Estimated by a model fitted to DFT

[ML-estimated r²SCAN+rVV10] film of Pb(001) on quartz-type GeO₂(0001) (remark: this method failed a lab check: a work of adhesion's change between two substrates): reversible work per unit area to separate the interface into two free surfaces = 0.38 J/m2
[ML-estimated r²SCAN+rVV10] LaGa₂(0001) [P6/mmm] on a TiC(100) [Fm3̄m] substrate: work per unit area to separate the interface into two free surfaces = 2.19 J/m2
[ML-estimated r²SCAN+rVV10] P63/m Nb3Se4(11-20) on Pnma Co2Si(100): work per unit area to separate the interface into two free surfaces = 2.29 J/m2
[ML-estimated r²SCAN+rVV10] V₆Si₅(010) [Ibam] on a Ga₄GeO₈(001) [C2/m] substrate (remark: this method failed a lab check: work of separation): work per unit area to separate the interface into two free surfaces = 2.32 J/m2
[ML-estimated r²SCAN+rVV10] Pt₂Si(101) [I4/mmm] on a Ru₂Si(001) [Pnma] substrate: work per unit area to separate the interface into two free surfaces = 3.01 J/m2
[ML-estimated r²SCAN+rVV10] WP₂(010) [Cmc2₁] on a ZnGeN₂(010) [Pna2₁] substrate (remark: this method failed a lab check: work of separation): work per unit area to separate the interface into two free surfaces = 1.64 J/m2
[ML-estimated r²SCAN+rVV10] film of RuAl(110) on BaWO₄(101) (remark: this method failed a lab check: a work of adhesion's change between two substrates): reversible work per unit area to separate the interface into two free surfaces = 0.54 J/m2
[ML-estimated r²SCAN+rVV10] SnS₂(0001) [P3̄m1] on an Ag₂GeS₃(100) [Cmc2₁] substrate: work per unit area to separate the interface into two free surfaces = 0.25 J/m2